Predictions of a model fitted to DFT for real and hypothetical materials.

Cu1 Na2 O2 P2 Po1 S7(11$\bar{1}$) surface (P2/c), from the bulk band edges by ML-hybrid DFT (HSE06) → ionization potential (IP) 6.45 eV